Machine-learning estimates, not calculations

{"compound": "monoclinic gallium sesquioxide", "system": "tantalum–manganese defect pair (Ta_Ga–Mn_i)", "method": "estimated HSE06", "remark": "shallow levels aren't counted", "transition level above valence band (+3/+2) [eV]": 2.69}
{"compound": "monoclinic HfO2", "space_group": "P21/c", "system": "Ba on Hf's site next to Br on O's site", "method": "ML-HSE06", "remark": "shallow levels aren't counted", "transition level above valence band (-1/-3) [eV]": 5.47}